Q: What does ML-HSE give for monoclinic Al1 As1 Ga1 O8 Sb1 (112) [Cm] (from the bulk band edges)?
A: The ionization potential (IP) is 9.0 eV.

Q: What does an ML model of the study of a defect (r2SCAN+rVV10, against HSE06's band edges) give for the Li_{i} defect in monoclinic Ag2 Ge1 Hg1 Se3 Te1 [Cm] (remark: further charges may be stable)?
A: The E_form (mid-gap Fermi level, growth conditions favoring the defect) is 0.4 eV.

Q: What does ML-r2SCAN+rVV10 give for tetragonal Mg2NF(101) deposited on trigonal MgO2H2(0001) (remark: this method failed a lab check)?
A: The interface separation energy is 0.7 J m⁻².

Task: estimate the ML-r2SCAN+rVV10 result for rhombohedral PtCoO2(01-12) deposited on orthorhombic AlGaN2(010) [wurtzite (10-10)] (remark: this method failed a lab check).
Answer: interface separation energy 1.7 J m⁻²